Machine-learning estimates, not calculations

Within estimated HSE06, As on Si's site next to interstitial Co in c-Si (remark: shallow levels aren't counted) is found to have a +1/0 level relative to the VBM of 0.85 eV.
A vacant hafnium site beside nitrogen on the oxygen site in monoclinic HfO2 in P21/c was studied in ML-estimated HSE06 (remark: shallow levels aren't counted), where its transition level above valence band (+1/-2) equals 2.68 eV.